Surrogate-model predictions

polar orthorhombic HfO2, complex of an interstitial K atom and Sr substituting for Hf at nearest-neighbour separation / surrogate HSE06 / pair binding energy (Sr_Hf(-2) + K_i(-1) → Sr_Hf–K_i(-3)): 0.3 eV
zinc-blende ZnSe, nearest-neighbour pair of a single Ca atom replacing Zn and a single C interstitial / ML-HSE06 / complex binding energy, Ca_Zn(0) + C_i(-1) → Ca_Zn–C_i(-1): 0.32 eV
wurtzite GaN in P63mc, W_Ga substitution beside a titanium atom occupying a gallium site / ML-estimated HSE06 / energy released by the reaction Ti_Ga(0) + W_Ga(+1) → Ti_Ga–W_Ga(+1): 0.31 eV
β-Ga2O3 in C2/m, Ca on Ga's site next to Mo on Ga's site / ML-HSE06 / defect-pair binding energy for Ca_Ga(-1) + Mo_Ga(+3) → Ca_Ga–Mo_Ga(+2): 1.31 eV
quartz-type GeO2, Li_Ge substitutional defect and the Be_Ge substitutional defect side by side / ML-predicted HSE06 / complex binding energy with E_F at mid-gap: 1.73 eV
silicon, iron atom at an interstitial site beside arsenic on the silicon site / ML-HSE06 / fixed-charge binding energy (q = +2): -0.45 eV
wurtzite AlN, W-on-Al substitution with Mn substituting for Al as its nearest neighbour / ML-predicted HSE06 / charge-conserving binding energy for Mn_Al(0) + W_Al(+3) → Mn_Al–W_Al(+3): 0.1 eV
ZrSiO4 in I41/amd, nearest-neighbor pair of an oxygen interstitial and a tin atom occupying a silicon site / estimated HSE06 (remark: shallow levels aren't counted) / depth of the +1/0 level below the CBM: 5.38 eV
wurtzite ZnO, Cu_Zn substitutional defect in the first coordination shell of C occupying one O site / ML-predicted HSE06 / complex binding energy, C_O(-1) + Cu_Zn(0) → C_O–Cu_Zn(-1): 0.69 eV
BeO in P63mc, interstitial Hf atom, q = +2, wurtzite / ML-predicted r2SCAN / energy barrier for diffusion (excluding formation): 1.62 eV
HfZrO4 in Pc, W_Hf substitutional defect as a nearest neighbour of the Al_Hf substitutional defect, an ordered alloy / ML-estimated HSE06 / binding energy (positive if they attract) (Al_Hf(-1) + W_Hf(-3) → Al_Hf–W_Hf(-4)): -0.17 eV
Ge in Fd-3m, Nb interstitial in the -1 charge state, diamond-cubic / ML-HSE06 / migration barrier: 1.5 eV
C-type Y2O3, Mn interstitial and substitutional Nb on the Y site on neighbouring sites / surrogate HSE06 / binding energy (positive if they attract) (Nb_Y(+2) + Mn_i(+1) → Nb_Y–Mn_i(+3)): 0.01 eV
rock-salt MgO, substitutional phosphorus on the magnesium sublattice next to substitutional rhenium on the magnesium sublattice / surrogate HSE06 (remark: shallow levels aren't counted) / depth of the 0/-1 level below the CBM: 1.31 eV
litharge-type SnO, interstitially diffusing Cu in the +2 charge state / ML-HSE06 / migration barrier: 0.53 eV
monoclinic ZrO2, Ga on the Zr site paired with an In_Zr substitution / estimated HSE06 (remark: shallow levels aren't counted) / CBM-referenced depth of ε(+1/0): 4.79 eV
zinc-blende SiGe in F-43m, Y on the Si site beside C at a Ge site, an ordered alloy / estimated HSE06 (remark: shallow levels aren't counted) / transition level above valence band (+1/0): 0.02 eV
CdTe, O_Te with a neighbouring V_Te carrying total charge 0, zinc-blende / ML-predicted HSE06 / migration barrier: 1.98 eV
α-quartz SiO2 in P3221, Sn-on-Si substitution paired with the P_O substitutional defect at nearest-neighbour distance / estimated HSE06 / binding energy (positive if they attract) (P_O(+3) + Sn_Si(0) + h⁺ → P_O–Sn_Si(+4)): 3.46 eV
beta-Si3N4 in P63/m, extra, interstitial O atom beside interstitial Fe / surrogate HSE06 / binding energy in the neutral charge state: 2.75 eV
zinc-blende GaP in F-43m, Zr_Ga-V_P complex / ML-predicted HSE06 / pair binding energy at total charge -1: 1.68 eV
bixbyite In2O3 in Ia-3, cadmium on the indium site next to a manganese atom at an interstitial site / ML-predicted HSE06 (remark: shallow levels aren't counted) / thermodynamic +3/+2 level above the valence band: 0.76 eV
zinc-blende InP, complex of an Al_In substitution and Fe replacing an In atom / estimated HSE06 (remark: shallow levels aren't counted) / ε(0/-1) above the valence band maximum: 0.72 eV
zinc blende gallium(III) arsenide in F-43m, defect pair of As-site Cl and interstitial vanadium / ML-HSE06 (remark: shallow levels aren't counted) / trap level Et − Ev (+/0): 1.07 eV
C, interstitial O, q = -2, diamond-cubic / surrogate r2SCAN / migration barrier: 3.18 eV
hafnon, HfSiO4, one Sb atom in place of a host Si atom with N occupying one O site as its nearest neighbour / ML-HSE06 / charge-neutral pair binding energy: 4.17 eV
Ag in Fm-3m, Cl on the Ag site paired with a Ag vacancy, fcc / surrogate r2SCAN / activation energy for migration: 0.61 eV
InGaZnO4 in P2/m, Zn at a site normally held by Ga and a single Sc atom replacing Ga side by side, an ordered alloy / ML-HSE06 (remark: shallow levels aren't counted) / charge transition level (0/-1) below the conduction band minimum: 2.34 eV
anatase TiO2 in I41/amd, substitutional Ge on the Ti site immediately neighbouring Ga at a site normally held by Ti / estimated HSE06 / pair binding energy for a Fermi level at the host's own trapped hole's level: 0.21 eV
bulk 2H-MoS2, Nb replacing a Mo atom beside a Ca_Mo substitution / surrogate HSE06 (remark: shallow levels aren't counted) / ε(-1/-2) above the valence band maximum: 0.7 eV
zinc-blende SiC, B_Si-Bi_C pair / surrogate HSE06 / energy released by the reaction B_Si(0) + Bi_C(+1) → B_Si–Bi_C(+1): 2.49 eV
hexagonal La2O3 in P-3m1, Cl_i defect immediately neighbouring Te at a site normally held by O / ML-HSE06 (remark: shallow levels aren't counted) / transition level below conduction band (+3/+1): 3.53 eV